Surrogate-model predictions

estimated r²SCAN+rVV10 gives cubic GaAs(100) on a tetragonal LaSF(001) substrate an ideal work of separation of 0.95 J/m2.
estimated r²SCAN+rVV10 gives Fm-3m CaS(100) on I-42d ZnGeAs2(100) an ideal work of separation of 0.68 J/m2.
estimated r²SCAN+rVV10 gives Fm-3m GeTe(100) on P42/ncm AuBr(001) an ideal work of separation of 0.28 J/m2.
estimated r²SCAN+rVV10 gives orthorhombic Ni₂Ge(001) on a hexagonal TaS₂(0001) substrate an ideal work of separation of 1.85 J/m2.
estimated r²SCAN+rVV10 gives hexagonal MoN(112̄0) on a cubic ScF₃(110) substrate (remark: this method failed a lab check: work of separation) an ideal work of separation of 1.17 J/m2.
estimated r²SCAN+rVV10 gives cubic TbHg(100) on a tetragonal CuAlTe₂(001) substrate (remark: this method failed a lab check: work of separation) an ideal work of separation of 2.06 J/m2.
estimated r²SCAN+rVV10 predicts that cubic Na₂Se(110) on an orthorhombic Ca₂SnO₄(101) substrate has an ideal work of separation of 0.85 J/m2.
estimated r²SCAN+rVV10 predicts that P63/mmc CaIn2P2(10-10) on Fm-3m NaBr(100) has an ideal work of separation of 0.35 J/m2.
estimated r²SCAN+rVV10 gives Pmmn Ag3Sn(100) on Pna21 ZnSiN2(120) (remark: this method failed a lab check: work of separation) an ideal work of separation of 1.53 J/m2.
estimated r²SCAN+rVV10 gives tetragonal PrSF(001) on a trigonal CaMg₂Sb₂(0001) substrate an ideal work of separation of 0.71 J/m2.
estimated r²SCAN+rVV10 gives cubic HoTe(100) on a rhombohedral KLaTe₂(011̄2) substrate (remark: this method failed a lab check: work of separation) an ideal work of separation of 0.46 J/m2.
estimated r²SCAN+rVV10 predicts that tetragonal MoSi₂(101) on a tetragonal Cu₂CdGeTe₄(110) substrate (remark: this method failed a lab check: work of separation) has an ideal work of separation of 1.39 J/m2.
estimated r²SCAN+rVV10 predicts that tetragonal Pd₄S(100) on a hexagonal Pd₂Si(101̄0) substrate has an ideal work of separation of 3.48 J/m2.
estimated r²SCAN+rVV10 predicts that orthorhombic LaYO₃(100) on a cubic GaSb(110) substrate has an ideal work of separation of 1.29 J/m2.
estimated r²SCAN+rVV10 gives monoclinic CuAl(101̄) on a cubic ErAs(100) substrate an ideal work of separation of 1.68 J/m2.
estimated r²SCAN+rVV10 gives orthorhombic TaB(010) on a cubic RuGe(100) substrate (remark: this method failed a lab check: work of separation) an ideal work of separation of 4.57 J/m2.